Machine-learning estimates, not calculations

At the estimated HSE06 level, the La_W-Sc_W pair in bulk 2H-WS2 shows a pair binding energy for a Fermi level at mid-gap of 0.16 eV.
At the ML-estimated HSE06 level, a Sn atom occupying a C site next to the Si vacancy in 3C-SiC [F-43m] shows a binding energy when E_F lies at the valence band's top of 4.53 eV.
At the ML-estimated HSE06 level, In on Zr's site next to N on O's site in zircon-type ZrSiO4 (remark: shallow levels aren't counted) shows a ε(-1/-2) referenced to the valence band edge of 3.01 eV.
According to ML-HSE06, the Mn interstitial with I occupying one O site as its nearest neighbour in monoclinic HfO2 [P21/c] (remark: shallow levels aren't counted) has a transition level above valence band (0/-2) of 5.19 eV.